ML estimates for materials that may not exist:

crystal & method & remark & result \\
\hline
InGaAs (43.75% In)/MgSe on a (110) ZnTe substrate & ML-HSE06 + spin-orbit coupling & this method failed a lab check & valence band offset ΔE$_v$ (positive if lower in MgSe) 1.9 eV \\
InP/InGaSb (6.25% In) on a (001) GaSb substrate & ML-HSE06 + spin-orbit coupling & this method failed a lab check & valence band offset ΔE$_v$ (positive if lower in In$_{0.0625}$Ga$_{0.9375}$Sb) -0.8 eV \\
GaN/MgZnO (12.5% Mg) on a (0001) In$_{0.25}$Al$_{0.75}$N substrate & ML-HSE06 + spin-orbit coupling & this method failed a lab check & valence band offset ΔE$_v$ (positive if lower in Mg$_{0.125}$Zn$_{0.875}$O) 0.0 eV \\
ZnMgSe (81.25% Zn)/GaAs on a (001) InP substrate & ML-HSE06 + spin-orbit coupling & this method failed a lab check & valence band offset ΔE$_v$ (positive if lower in GaAs) -1.1 eV \\
Zn$_{0.5625}$Mg$_{0.4375}$S$_{0.6875}$Se$_{0.3125}$/GaAs on a (110) Ge substrate & ML-HSE06 + spin-orbit coupling & this method failed a lab check & valence band offset ΔE$_v$ (positive if lower in GaAs) -1.7 eV \\
In$_{0.3125}$Ga$_{0.6875}$As$_{0.1875}$Sb$_{0.8125}$/In$_{0.125}$Al$_{0.875}$As$_{0.125}$Sb$_{0.875}$ on a (110) InP substrate & ML-HSE06 + spin-orbit coupling & this method failed a lab check & valence band offset ΔE$_v$ (positive if lower in In$_{0.125}$Al$_{0.875}$As$_{0.125}$Sb$_{0.875}$) 0.4 eV \\
InGaSb (62.5% In)/InAlAs (62.5% In) on a (001) ZnTe substrate & ML-HSE06 + spin-orbit coupling & this method failed a lab check & valence band offset ΔE$_v$ (positive if lower in In$_{0.625}$Al$_{0.375}$As) 1.0 eV \\
InGaAs (31.25% In)/GaAsSb (18.75% Sb) on a (110) GaAs substrate & ML-HSE06 + spin-orbit coupling & this method failed a lab check & valence band offset ΔE$_v$ (positive if lower in GaAs$_{0.8125}$Sb$_{0.1875}$) -0.1 eV \\
InAsP (37.5% P)/ZnSTe (56.25% Te) on a (001) InP substrate & ML-HSE06 + spin-orbit coupling & this method failed a lab check & valence band offset ΔE$_v$ (positive if lower in ZnS$_{0.4375}$Te$_{0.5625}$) 0.3 eV \\
AlGaSb (93.75% Al)/GaAsSb (87.5% Sb) on a (001) In$_{0.375}$Al$_{0.625}$As substrate & ML-HSE06 + spin-orbit coupling & this method failed a lab check & valence band offset ΔE$_v$ (positive if lower in GaAs$_{0.125}$Sb$_{0.875}$) -0.3 eV \\
ZnCdSe (43.75% Zn)/Zn$_{0.375}$Cd$_{0.25}$Mg$_{0.375}$Se$_{0.9375}$Te$_{0.0625}$ on a (001) Zn$_{0.125}$Cd$_{0.875}$Se substrate & ML-HSE06 + spin-orbit coupling & this method failed a lab check & valence band offset ΔE$_v$ (positive if lower in Zn$_{0.375}$Cd$_{0.25}$Mg$_{0.375}$Se$_{0.9375}$Te$_{0.0625}$) 0.1 eV \\
InGaAs (81.25% In)/HgMgS (6.25% Hg) on a (001) ZnSe substrate & ML-HSE06 + spin-orbit coupling & this method failed a lab check & valence band offset ΔE$_v$ (positive if lower in Hg$_{0.0625}$Mg$_{0.9375}$S) 2.4 eV \\